This document contains no calculations or measurements, only machine-learned estimates of what each named method would give. Some random noise has been added.

When the C2V cluster in diamond-cubic Ge (Fd-3m) with one zirconium atom in an interstitial position attached is treated with surrogate HSE, the attachment energy (one extra neutral interstitial joining a neutral cluster, positive if bound) is 5.5 eV.
With the surrogate HSE functional, the binding energy (positive if they attract) (between neutral defects) for the lithium–zirconium complex (LiGe–ZrSi) in zincblende SiGe (F$\bar{4}$3m, #216, chemically ordered alloy) works out to about 2.86 eV.
Using surrogate HSE, we find that the association energy (positive = bound) for neutral pair from neutral constituents for a nearest-neighbor Zr_Ge–Ni_Ge pair in diamond-cubic Ge is 1.4 eV.
In surrogate HSE, the pairing energy for neutral pair from neutral constituents (energy cost of separating the pair) associated with the Hf-N pair (Hfᵢ–N_Si) in elemental silicon is 2.8 eV.
In this work, the total binding energy (neutral cluster relative to all its separate neutral parts, positive if bound) for the BiSV cluster in diamond-cubic germanium at the surrogate HSE level is 3.98 eV.
Within the surrogate HSE approximation, the interstitial detachment energy (cost of moving the added interstitial far from the cluster, all species neutral) for chromium at an interstitial site held at the In3V cluster in diamond-cubic Ge (Fd-3m) takes the value 2.10 eV.
In this work, the pairing energy for neutral pair from neutral constituents (> 0 is attractive) for Cl on Si's site next to vanadium on Si's site in diamond cubic Si (Fd-3m) at the surrogate HSE level is 1.91 eV.
The table lists the surrogate HSE full dissociation energy (cost of separating the cluster into a vacancy and individual dopants, all neutral) for the vacancy-centred PBeV cluster in germanium as 2.17 eV.
Within surrogate HSE, the binding energy (positive if they attract) (between neutral defects) for a Re_Si-Ta_Si pair in zinc blende Si0.5Ge0.5 (ordered alloy) comes to 1.6 eV.
If surrogate HSE is used for a vacancy whose nearest neighbours include three Ga in diamond cubic elemental silicon (Fd-3m, cubic) after capturing interstitial ruthenium, the resulting interstitial detachment energy (cost of moving the added interstitial far from the cluster, all species neutral) is about 2.4 eV.
The E_bind (positive means attraction) for neutral defects that surrogate HSE assigns to the W-Y pair (W_i–Y_Si) in diamond cubic silicon (Fd-3m) is about 2.5 eV.
For the Pd_Ge–Ru_Ge complex in germanium, the surrogate HSE binding energy (positive if they attract) (between neutral defects) is 0.17 eV.
Note on diamond cubic Si (Fd-3m, #227) containing an extra nickel atom between lattice sites attached to a vacancy decorated with one As on adjacent substitutional sites: neutral-interstitial binding energy with surrogate HSE is about 3.7 eV.
Our surrogate HSE estimate of the binding energy (positive if they attract) (between neutral defects) for Te on Si's site next to interstitial Hf in diamond cubic Si (Fd-3m) is 0.6 eV.
Method: surrogate HSE; property: binding energy (neutral pair from neutral constituents, energy cost of separating the pair); structure: magnesium at the germanium position next to scandium at the germanium position in zinc-blende SiGe (F-43m, ordered alloy structure); value: 0.83 eV.
Within the surrogate HSE approximation, the binding energy (positive if they attract) (between neutral defects) for a cobalt–tungsten defect pair (Co_i–W_i) in diamond-cubic Ge (Fd-3m) takes the value 0.9 eV.
For a substitutional Pd dopant neighboring a substitutional W dopant (PdGe–WGe) in germanium (Ge), surrogate HSE gives the binding energy (positive if they attract) (between neutral defects) as 0.56 eV.
Evaluating the complex binding energy (neutral pair from neutral constituents, positive = bound) for the W_Si-Bi_Ge associate in zinc-blende GeSi (#216, alloy in an ordered configuration) with surrogate HSE gives 1.5 eV.
